Estimates for ideal, clean interfaces

| crystal | theory | remark | result |
|---|---|---|---|
| interface between Pb (111) and rhenium diboride-type ReB₂ (112̄0) | ML-estimated r²SCAN+rVV10 | this method has passed no lab check, and failed one on pairs that react | ideal work of separation (W_sep) 2.14 J/m² |
| P6/mmm HfB₂ (101̄1) on top of Fm3̄m ZrO₂ (110) | ML-estimated r²SCAN+rVV10 | this method failed a lab check: work of separation | separation work 2.07 J/m² |
| Cmc2₁ Si₂N₂O (110) on top of P6₃mc AlN (101̄0) | ML-estimated r²SCAN+rVV10 | - | separation work 1.97 J/m² |
| I4/mcm Ta₂B (101) on top of I4̄2d CuInSe₂ (101) | ML-estimated r²SCAN+rVV10 | this method failed a lab check: work of separation | separation work 2.67 J/m² |
| Pm3̄m TiRu (110) on top of P6̄2m Pt₂Ge (101̄1) | ML-estimated r²SCAN+rVV10 | - | separation work 4.21 J/m² |
| Pnma TlAgTe (101) on top of Cmcm KCuO₂ (010) | ML-estimated r²SCAN+rVV10 | - | separation work 0.34 J/m² |
| P-6m2 LiPd(10-11) on P-31c Ti3O(10-10) | ML-estimated r²SCAN+rVV10 | - | separation work 2.69 J/m² |
| Cmc2₁ Gd₃GaO₆ (110) on top of F4̄3m GaSb (110) | ML-estimated r²SCAN+rVV10 | - | separation work 0.5 J/m² |
| R3̄m MoB₂ (101̄1) on top of P6̄m2 InSe (0001) | ML-estimated r²SCAN+rVV10 | this method failed a lab check: work of separation | separation work 1.23 J/m² |
| P42/mnm RuO2(110) on R3m KBrO3(11-20) | ML-estimated r²SCAN+rVV10 | this method failed a lab check: work of separation | separation work 1.28 J/m² |
| Fm3̄m NiSi₂ (110) on top of I4/mmm Bi₂O₂Se (103) | ML-estimated r²SCAN+rVV10 | this method failed a lab check: work of separation | separation work 1.15 J/m² |
| I4/mmm MoSi₂ (101) on top of Pm3̄m SrMg (100) | ML-estimated r²SCAN+rVV10 | - | separation work 2.54 J/m² |
| Pm3̄m LaPb₃ (100) on top of C2/m Y₂Si₂O₇ (010) | ML-estimated r²SCAN+rVV10 | this method failed a lab check: work of separation | separation work 0.95 J/m² |
| interface between Ca (001) and Pd-terminated delafossite-type PdCoO₂ (0001) | ML-estimated r²SCAN+rVV10 | this method has passed no lab check, and failed one on pairs that react | ideal work of separation (W_sep) 3.47 J/m² |
| Pm3̄m LaMg (100) on top of P4/mbm Hf₃Si₂ (111) | ML-estimated r²SCAN+rVV10 | - | separation work 2.47 J/m² |
| I4/mcm Hf2Si(001) on Pnma LaAsTe(101) | ML-estimated r²SCAN+rVV10 | this method failed a lab check: work of separation | separation work 1.89 J/m² |